Estimates from a network trained on simulations for known or invented materials (not simulated directly).

| Formula | Symmetry | Case | Theory | Remark | Result |
|---|---|---|---|---|---|
| In0.1875Al0.125Ga0.6875As0.375P0.625/In0.1875Al0.8125As heterojunction, coherently strained to (110)-oriented Ge | - | - | ML-HSE06 + SOC | this method failed a lab check | ΔE_v (In0.1875Al0.125Ga0.6875As0.375P0.625 relative to In0.1875Al0.8125As) 0.03 eV |
| V5CrC2(013) surface | Immm | - | ML-r²SCAN | - | work function φ 3.84 eV |
| cubic K2SiF6(111) grown on orthorhombic BiInO3(100) | - | - | ML-r²SCAN+rVV10 with HSE06 band edges | - | ΔE_v (K2SiF6 relative to BiInO3) -3.59 eV |
| Ag2MgGeSe4 | I-4 | - | ML-r²SCAN and r²SCAN+rVV10 | - | static relative permittivity 9.6 |
| monolayer WS2 on Sc(10-10) | - | - | ML-r²SCAN+rVV10 with HSE06 band edges | this method failed a lab check | E_c − E_F at the interface 0.75 eV |
| amorphous 78SnO2–22Al2O3 (mol%) | - | - | ML-r²SCAN+rVV10 | a learned potential made the glass | density 5.67 g/cc |
| Gd2In2Se3O | P63mc | - | ML-r²SCAN | - | r2SCAN high-frequency relative permittivity 9.2 |
| Na3SbO3 | I-43m | N-on-O substitution | ML-HSE | further charges may be stable | (0/−) level relative to the valence band maximum 2.02 eV |
| BTi2S4 | Fd-3m | (211) surface | ML-r²SCAN | - | surface energy 0.64 J/m^2 |
| FrFeMo2O8 | P-3 | - | ML-r²SCAN+U | - | E_f -2.00 eV/atom |
| CsTlK2OBr2 | P-3m1 | - | ML-r²SCAN+rVV10 | - | CBM effective mass 0.65 m0 |
| U3Mn5Mo2C10 | Pm | neutral missing C atom, C-rich | ML-r²SCAN | - | formation energy 0.40 eV |